Machine-learning estimates, not calculations

Task: estimate the ML-estimated HSE06 result for an extra Cr atom between lattice sites next to one Li atom in an interstitial position in monoclinic HfO2 (P21/c) (remark: shallow levels aren't counted).
Answer: transition level above valence band (+1/0) 4.57 eV